Surrogate-model predictions

In (001) [I4/mmm]/ZrSiS (001) [P4/nmm] interface / surrogate r²SCAN+rVV10 / separation work 0.52 J/m²
Hf (10-10) [P63/mmc]/Ni2B (101) [I4/mcm] interface / surrogate r²SCAN+rVV10 / separation work 5.06 J/m²
YSi2 (10-11) [P6/mmm]/TiAlN2 (110) [P4/mmm] [rock salt (100)] interface / surrogate r²SCAN+rVV10 / separation work 0.99 J/m²
P4/mmm MnPt(110) on P21/c NdSe2(10-2) / surrogate r²SCAN+rVV10 (remark: this method failed a lab check: work of separation) / separation work 2.01 J/m²
LiB3O5 (100) [Pna21]/FeSi (110) [P213] interface / surrogate r²SCAN+rVV10 / separation work 0.81 J/m²
Pm-3m TiRu(111) on I4/mmm Ba2HfS4(101) / surrogate r²SCAN+rVV10 (remark: this method failed a lab check: work of separation) / separation work 2.35 J/m²
Cmcm CsCuO(010) on Cmc21 Si2N2O(010) / surrogate r²SCAN+rVV10 / separation work 0.76 J/m²
TiAl (110) [P4/mmm]/RbN3 (001) [I4/mcm] interface / surrogate r²SCAN+rVV10 (remark: this method failed a lab check: work of separation) / separation work 1.41 J/m²